Estimates, from a fitted model

Columns: ML-estimated band gap [eV]; ML-estimated high-frequency dielectric constant; ML-estimated thermal conductivity [W/(m K)]
Ag2GeO3: 1.96, 4.34, 1.15
LiScTe3O8: 4.06, 4.15, 1.27
SmAlS3 (Pnma, #62): 2.74, 6.9, 1.41
Sr3Ti2ZnTeO11: 3.41, 4.25, 1.46
SnS0.06Te0.94: 0.25, 42.1, 2.02
OsAsSe: 0.99, 16.1, 10.8
Ir6Sn32S21: 0.79, 15.0, 1.68
Ga1.37K0.63Se2.5: 2.50, 5.2, 1.25